Surrogate-model predictions

With surrogate r²SCAN+rVV10, we obtain for a tetragonal tin monoxide (001)/cubic thulium nitride (100) junction an ideal work of separation of 0.5 J m-2.

With surrogate r²SCAN+rVV10, we obtain for a tetragonal zinc aluminum selenide (100)/hexagonal zinc oxide (11-20) junction an ideal work of separation of 0.5 J m-2.

With surrogate r²SCAN+rVV10, we obtain for a tetragonal niobium arsenide (103)/orthorhombic InGaN2(010) [wurtzite (10-10)] junction (remark: this method failed a lab check: work of separation) an ideal work of separation of 1.9 J m-2.

Calculations on Cmcm YGe(111) on P4/nmm BiOI(001) with surrogate r²SCAN+rVV10 (remark: this method failed a lab check: work of separation) yield an ideal work of separation of 0.5 J m-2.

Calculations on R-3m Ba2NF(10-14) on P4/nmm PbBrF(001) with surrogate r²SCAN+rVV10 yield an ideal work of separation of 0.4 J m-2.

With surrogate r²SCAN+rVV10, we obtain for a tetragonal thorium oxytelluride (001)/tetragonal zinc indium selenide (100) junction an ideal work of separation of 0.2 J m-2.

Calculations on a tetragonal Gd2BiO2(103)/hexagonal tungsten diboride (0001) junction with surrogate r²SCAN+rVV10 yield an ideal work of separation of 2.8 J m-2.

Calculations on a rhombohedral PtCoO2(0001)/cubic tantalum(100) junction with surrogate r²SCAN+rVV10 yield an ideal work of separation of 6.7 J m-2.

Calculations on a cubic platinum(111)/cubic gold(100) junction with surrogate r²SCAN+rVV10 yield an ideal work of separation of 3.2 J m-2.

With surrogate r²SCAN+rVV10, we obtain for a hexagonal molybdenum phosphide (0001)/tetragonal niobium tetratelluride (110) junction an ideal work of separation of 2.7 J m-2.

With surrogate r²SCAN+rVV10, we obtain for an orthorhombic aluminum tantalate (010)/cubic barium selenide (100) junction an ideal work of separation of 1.4 J m-2.

With surrogate r²SCAN+rVV10, we obtain for a cubic PdCu3(110)/hexagonal Pm(0001) junction an ideal work of separation of 3.4 J m-2.

Calculations on a cubic copper(111)/cubic Pd3Sn(100) junction with surrogate r²SCAN+rVV10 yield an ideal work of separation of 3.5 J m-2.

With surrogate r²SCAN+rVV10, we obtain for I41/amd YPO4(100) on P-3m1 PtS2(0001) an ideal work of separation of 0.4 J m-2.

With surrogate r²SCAN+rVV10, we obtain for P63/m Nb3Se4(10-10) on Cmc21 ZrGeTe4(010) (remark: this method failed a lab check: work of separation) an ideal work of separation of 0.7 J m-2.

With surrogate r²SCAN+rVV10, we obtain for an orthorhombic iron monoboride (001)/cubic zinc telluride (110) junction (remark: this method failed a lab check: work of separation) an ideal work of separation of 1.2 J m-2.